Formula  Space group  Case  Theory  Remark  Result
hexagonal Si3N4(10-10) on cubic C(111), coincidence cell 2  -  -  ML-r²SCAN+rVV10 with HSE06 band edges  -  valence offset (film less substrate) -0.69 eV
TaHS2  R3m  evaluated at temperature T = 300 K  ML-r²SCAN+rVV10  -  isotopically pure lattice thermal conductivity 58 W/(m K)
La2SeOF2  P4mm  -  ML-HSE06  -  electronic permittivity 4.52
Ta3Nb4W  P4/mmm  pair of Ta_W and W_Ta antisite defects, charge: 0  ML-r2SCAN  -  energy to exchange two nearby atoms -0.19 eV
Cr13GaFe4Rh10  Amm2  (100) surface  ML-RPBE  -  adsorption energy of N by RPBE -1.06 eV
Ca4Hf4Ge7OsO28  P1  -  ML-HSE06  -  estimated band gap 2.54 eV
amorphous Si0.67Ba0.33O0.998N0.448  -  -  ML-r2SCAN  a learned potential made the glass  static dielectric constant 10.0
RbLaTe4  P4/nbm  -  ML-r²SCAN+rVV10  -  bulk modulus 28.4 GPa
Ra3In2N4  Pnna  -  ML-r2SCAN  -  mean lattice thermal conductivity with one isotope of each element at 300 K by the Boltzmann equation in r2SCAN 1.08 W/(m K)
VYGa5  P4/mbm  -  ML-r2SCAN  -  shear modulus 59 GPa
LuY3O6  C2  N replacing O (N_O)  ML-r²SCAN with HSE06 band edges  further charges may be stable  transition level above valence band (0/-1) 2.41 eV
Zr3O4  P-4m2  -  ML-r2SCAN  -  estimated band gap 0.00 eV
Ge3Ir2S3  R-3  Mn replacing Ir (Mn_Ir)  ML-r²SCAN+rVV10 with HSE06 band edges  further charges may be stable  transition level above valence band (0/-1) 0.30 eV
KBiSe2  R-3m  -  ML-r²SCAN+rVV10  -  mean lattice thermal conductivity with one isotope of each element at 300 K by the Boltzmann equation in r2SCAN 1.71 W/(m K)
GaN covered by a-Al0.8Ta0.2O1.7  -  -  ML-r²SCAN with hybrid band edges  a learned potential made the glass; this method failed a lab check  electron barrier 2.39 eV
Hf2TiGe3O12  P63/mmc  at 300 K  ML-r2SCAN  -  isotopically pure lattice thermal conductivity 6.8 W/(m K)
amorphous Sb18S52Se30  -  -  ML-r2SCAN  a learned potential made the glass  static dielectric constant 11.7
amorphous Si33Ge13Te54  -  -  ML-HSE06  a learned potential made the glass  estimated gap without tail states 1.63 eV
Ba3TaAs3O  Pnma  Fe replacing Ta (Fe_Ta)  an ML model of the study of a defect (r²SCAN+rVV10, against HSE06's band edges)  further charges may be stable  defect's formation energy in mid-gap, under the growth that favours it 1.60 eV
NiRuIr4  Pmmm  -  ML-r2SCAN  -  energy of formation 0.03 eV/atom
HfZr3C2  P-3m1  (01-11) surface  ML-RPBE  -  adsorption energy of OH by RPBE -2.46 eV
Pt(111)/LiGaO2(010) stack  -  -  ML-r²SCAN+rVV10  this method failed a lab check  work of separation 1.46 J/m²
amorphous 50MgO-13.6B2O3-23.9SiO2-12.5GeO2 (mol%)  -  -  ML-r²SCAN+rVV10  a learned potential made the glass  formation energy -2.71 eV/atom
Ba4Mn2Ta2O11F  P42/mmc  -  ML-r2SCAN  -  energy of formation -3.08 eV/atom